Compound & Symmetry & Case & Method & Remark & Donor ionization energy (0/+1) [eV] \\
\hline
As8 Cd4 Ge3 Si1 & P$\bar{4}$ & antimony replacing germanium & ML-r2SCAN+rVV10 with HSE06 band edges & further charges may be stable & 0.0 \\
Ca3 In1 Sb3 & Pnma & native indium interstitial & ML-r2SCAN with HSE06 band edges & further charges may be stable & 0.0 \\
Ge1 O2 & P4$_{2}$/mnm & germanium vacancy defect & ML-DFT-HSE06 & further charges may be stable & 2.8 \\
Pb2Ti3O8 & C2/m & Cr on Ti's site & ML-DFT-HSE06 & further charges may be stable & 2.6 \\
Cl5 Rb2 Se1 Ta1 & I4mm & barium replacing rubidium & ML-DD-RSH-CAM & further charges may be stable & 0.7 \\
As2 Ca1 Zn2 & P$\bar{3}$m1 & aluminum replacing zinc & ML-DD-RSH-CAM & further charges may be stable & 0.0 \\
Ag2 Au3 Mo1 S10 Sb3 & P1 & native silver interstitial & ML-r2SCAN+rVV10 with HSE06 band edges & further charges may be stable & 0.2 \\
DyNbO4 & C2/m & interstitial O & ML-DFT-HSE06 & further charges may be stable; 4f levels left out & 3.7 \\
Ca3WO6 & R-3 & Re on W's site & ML-DD-RSH-CAM & further charges may be stable & 2.3 \\
Ba1 O6 Sb2 & P$\bar{3}$1m & tellurium replacing antimony & ML-DD-RSH-CAM & further charges may be stable & 1.7 \\
Ba3 Hf1 N6 Zr2 & C2/m & hydrogen interstitial defect & ML-DFT-HSE06 & further charges may be stable & 0.0 \\
SrO & Fm-3m & N on O's site & ML-DFT-HSE06 & further charges may be stable & 3.7 \\
As4 Ca3 In2 & C2/c & indium antisite on the calcium site & ML-DD-RSH-CAM & further charges may be stable & 0.8 \\
As1 La1 O1 Zn1 & P4/nmm & zirconium replacing lanthanum & ML-r2SCAN with HSE06 band edges & further charges may be stable & 0.0 \\
Ac1 Cl3 & P6$_{3}$/m & oxygen replacing chlorine & ML-DFT-HSE06 & further charges may be stable & 5.0 \\
Cd1 Hg3 S4 & I$\bar{4}$2m & gadolinium replacing mercury & ML-r2SCAN+rVV10 with HSE06 band edges & further charges may be stable; 4f levels left out & 0.0 \\
Th3N4 & I-43d & interstitial H & ML-DFT-HSE06 & further charges may be stable & 0.0 \\
Bi1 H1 O6 Se2 & Cc & chlorine replacing oxygen & ML-DFT-HSE06 & further charges may be stable & 2.6 \\
Ba2 Bi2 Ca1 & Cmc2$_{1}$ & tellurium replacing bismuth & ML-r2SCAN+rVV10 with HSE06 band edges & further charges may be stable & 0.0 \\
Os2 Si1 Zr1 & Fm$\bar{3}$m & zirconium antisite on the osmium site & ML-DFT-HSE06 & further charges may be stable & 0.7 \\
S2 Sr1 Zn1 & I$\bar{4}$2d & vanadium replacing zinc & ML-DFT-HSE06 & further charges may be stable & 1.4 \\
As1 In2 P1 & I$\bar{4}$2d & hydrogen interstitial defect & ML-r2SCAN+rVV10 with HSE06 band edges & further charges may be stable & 0.0 \\
Br4 Li2 Mg1 & Cmmm & gallium replacing lithium & ML-r2SCAN with HSE06 band edges & further charges may be stable & 3.1 \\
Li14 O14 Pb3 Rb2 & Immm & radium replacing lead & ML-r2SCAN with HSE06 band edges & further charges may be stable & 2.4 \\
Cd1 Se1 Te4 Zn4 & Imm2 & aluminum replacing zinc & ML-DD-RSH-CAM & further charges may be stable & 0.1 \\
Cd2 Se3 Zn1 & Imm2 & copper replacing cadmium & ML-r2SCAN+rVV10 with HSE06 band edges & further charges may be stable & 1.7 \\
Ge1 K2 Se3 & P$\bar{1}$ & iodine replacing selenium & ML-DFT-HSE06 & further charges may be stable & 1.1 \\
BiAl2S4 & P4/nnc & F on S's site & ML-r2SCAN with HSE06 band edges & further charges may be stable & 1.1 \\
YWN3 & P21/m & interstitial Cu & ML-DD-RSH-CAM & further charges may be stable & 0.1 \\
Ag1 Ca1 La1 Te3 & P2$_{1}$/m & vanadium replacing calcium & ML-DD-RSH-CAM & further charges may be stable & 1.2 \\
Si & Cmcm & Sb on Si's site & ML-DFT-HSE06 & further charges may be stable & 0.0 \\
Cd1 S2 Zn1 & P3m1 & cadmium antisite on the sulfur site & ML-DFT-HSE06 & further charges may be stable & 0.6 \\